Estimates, from a fitted model

For each compound: ML-estimated mean atomic volume [Å³]; ML-estimated enthalpy of formation ΔH_f [eV/atom]
H3LiO8SeU: 12.29 -1.8
ThW2O8: 16.11 -2.7
Li2PtTh: 19.35 -0.63
GeO4Pu: 12.73 -2.7
Sc0.2U0.8: 21.6 -0.05
AgKSe3U: 27.3 -1.2
P2Ru3Th: 15.75 -0.9
Sn2U: 25.9 -0.33
U0.98Dy0.02: 21.0 -0.04
Au3U5: 22.7 -0.22
Sr2UMnO6: 14.08 -3.1
CeO6Th2: 14.19 -4.1
ThSe0.75S0.25: 24.6 -1.9
Rb2Th7Se14.4S0.6: 27.9 -2.0
BrSU2: 23.6 -1.4
CaLi2O7Pa2: 13.15 -3.4
ThScPt5: 17.46 -1.1
CsP2PuSi7: 21.1 -0.37
Br6K2U: 35.1 -1.9
K2PuF6: 16.07 -3.6
CaF4I4MnTh2 [No. 5]: 26.5 -2.6
Cs5F9Th: 24.4 -3.5
RbNp2Se6: 27.9 -1.3
Ba2Rb2Se5Th: 35.3 -2.0